# Values estimated by a neural network for materials that may not exist

When B7Mo2Ni22Si8W3 (Cmcm, no. 63) is calculated with ML-DFT (r2SCAN), the bulk modulus is 256 GPa.

We ran ML-r2SCAN+rVV10 on bilayer MnBr2 (remark: this method failed a lab check) and found that its work of separation is 0.195 J/m².

We ran ML-DFT (r2SCAN) on Co3GeSr4 (Pmm2, no. 25) and found that its shear modulus is 17.2 GPa.

We ran ML-DFT (r2SCAN) on a solid solution of lithium in copper at a temperature of 850 K and found that its free energy of segregation to grain boundaries is -0.23 eV.

We ran ML-r2SCAN+rVV10 with HSE06 band edges on a Fe dopant on a Ni site in GaNd3NiSe7 (P6_3, no. 173) (remark: further charges may be stable; 4f levels left out) and found that its transition level above valence band (+1/0) is 1.03 eV.

When Tl(0001) on Pd2Si(10−11) (Fe2P structure) is calculated with ML-r2SCAN+rVV10 (remark: this method failed a lab check), the work of separation is 1.56 J/m².

When amorphous Si84La16 oxynitride with 23% N is calculated with ML-DFT (r2SCAN) (remark: a learned potential made the glass), the estimated gap with tail states is 3.49 eV.

When BiCa2InO6 (R3, no. 146) is calculated with ML-DFT (r2SCAN), the shear modulus is 59 GPa.

We ran ML-DFT (r2SCAN) on Au4Sn12Sr(100) (Im-3, no. 204) and found that its work function is 4.21 eV.

When Ag3KS4(-111) (P-1, no. 2) is calculated with ML-DFT (r2SCAN), the work function is 4.62 eV.

We ran ML-r2SCAN with HSE06 band edges on MgRh on GaN(000-1) (remark: this method failed a lab check) and found that its electron barrier is 1.47 eV.

We ran ML-r2SCAN with HSE06 band edges on a Mg dopant on a Pr site in LiPrS2 (P2_1/c, no. 14) (growth conditions most conducive to defect formation) (remark: further charges may be stable) and found that its formation energy with Fermi level in mid gap is 0.81 eV.

When InLa5Te8 (I-4, no. 82) is calculated with ML-DFT (r2SCAN), the formation energy is -1.71 eV/atom.

When As2PdS4 (P2_1/c, no. 14) is calculated with ML-r2SCAN+rVV10, the estimated band gap is 1.13 eV.

When Te50Ge26Se15Sb9 glass is calculated with ML-r2SCAN+rVV10 (remark: a learned potential made the glass), the formation energy is 0.00 eV/atom.

We ran ML-r2SCAN and r2SCAN+rVV10 on Ba2Li2Se3 (R-3m, no. 166) and found that its static dielectric constant is 10.9.

We ran ML-DFT (r2SCAN) on the (100) surface of Li5GaS4 (P-42m) and found that its ionization energy is 5.50 eV.

We ran ML-DFT (r2SCAN) on FeNb5Ta2 (Pbam, no. 55) and found that its plasma frequency is 4.74 eV.

We ran an ML model of a dielectric-dependent hybrid+SOC on NaTaO3/SrSn0.75Ti0.25O3 on KTa0.5Nb0.5O3(001) (remark: this method failed a lab check) and found that its hole barrier from the first layer into the second is 0.25 eV.

We ran ML-DFT (r2SCAN) on C2InTi4(131) (Cmcm, no. 63) and found that its surface energy is 2.03 J/m2.

We ran ML-DFT (r2SCAN) on the (010) surface of BeInAlSiN4 (Pc) and found that its surface energy is 1.86 J/m2.

When Ti2IrPdMo2 (P-6m2) is calculated with ML-DFT (r2SCAN), the formation energy is -0.43 eV/atom.

When As2GeO6 (Immm, no. 71) is calculated with ML-r2SCAN+rVV10, the shear modulus is 46.4 GPa.

We ran ML-r2SCAN+U on MnO4Y (I4_1/amd, no. 141) and found that its mean electron effective mass is 3.3 m_e.

We ran ML-HSE06+SOC on an InxAl1−xAs (x = 0.25)/InxAl1−xP (x = 0.5625) heterostructure on GaAs(001) (remark: this method failed a lab check) and found that its electron barrier from the first layer into the second is 0.00 eV.

We ran ML-hybrid DFT (HSE06) on S on Ga's site in Ga5Sb3S3 (Ama2) (remark: further charges may be stable) and found that its transition level above valence band (+1/0) is 0.26 eV.

We ran ML-r2SCAN+rVV10 on amorphous Hf79Lu16La5 oxide (remark: a learned potential made the glass) and found that its density is 9.28 g/cm³.

We ran ML-r2SCAN+rVV10 on Cr15O88Sb16W (R3m, no. 160) and found that its estimated band gap is 2.18 eV.

When Cu4Mo2O3S16W4Zr (P-1, no. 2) is calculated with ML-hybrid DFT (HSE06), the electronic permittivity is 8.2.

When Si0.96Sc0.04O1.05N0.62 glass is calculated with an ML model of a learned potential, the density is 2.64 g/cm³.

When RuZnZr2(101) (P4/mmm, no. 123) is calculated with ML-RPBE, the adsorption energy of O by RPBE is -2.45 eV.

We ran ML-DFT (r2SCAN) on B8Hf3PPa2 (P-6m2, no. 187) and found that its phonon-limited resistivity at 300 K is 16.0 μΩ cm.